Estimates only: a machine-learned model predicted what each named method would give, and no value below is a calculation or measurement. Some random noise has been added.

Question: For the first-neighbour pair formed by P at a site normally held by Zr and one Ag atom in an interstitial position in ZrSiO4 (I41/amd), what is the neutral complex binding energy in ML-predicted HSE06? Answer: 3.3 eV.
For reference, the ML-predicted HSE06 pair binding strength (energy by which the neutral pair lies below its separate neutral constituents) for O at a site normally held by Mo immediately neighbouring a single Al atom replacing Te in monolayer MoTe2 is 3.6 eV.
Our ML-predicted HSE06 estimate of the pair stabilization energy (energy saved by combining two neutral defects into a neutral complex) for Se substituting for C and a single Ti interstitial in adjacent positions in the diamond lattice is about 1.64 eV.
As for monolayer MoTe2 containing P substituting for Mo and an adsorbed Co atom as nearest neighbours (remark: all defects neutral), the defect-pair binding energy with ML-predicted HSE06 comes out at about 3.38 eV.
We consider B substituting for W paired with a single Nb atom replacing W at nearest-neighbour distance in monolayer WS2, for which the ML-predicted HSE06 neutral-state binding energy is about 1.1 eV.
The predicted binding energy (drop in energy from two distant neutral defects to one neutral pair) for Sb on the S sublattice with the La_W substitutional defect as its nearest neighbour in bulk 2H-WS2, using ML-predicted HSE06, is -0.1 eV.
With the ML-predicted HSE06 functional, the defect-pair binding energy (all species neutral, positive for attraction) for rutile SnO2 with interstitial Cr sitting right next to an empty O lattice site works out to 1.42 eV.
ML-predicted HSE06 puts the association energy (energy released on pairing, with all species neutral) for the nearest-neighbour configuration of substitutional Sn on the Ge site and a single C interstitial in GeO2 (P42/mnm) at -1.0 eV.
[ML-predicted HSE06] The neutral-pair binding energy for a single Hf atom replacing Sn as a nearest neighbour of the As_O substitutional defect in SnO (P4/nmm) is about 0.0 eV.
The ML-predicted HSE06 value of the pair binding energy (neutral charge states, negative if unbound) for a single Pd interstitial next to F substituting for P in zinc-blende GaP is 1.9 eV.
When one Cu atom in an interstitial position in the first coordination shell of Re occupying one Ti site in anatase TiO2 is treated with ML-predicted HSE06, the neutral-pair binding energy (positive when the pair is more stable than its separate neutral parts) is about 2.38 eV.
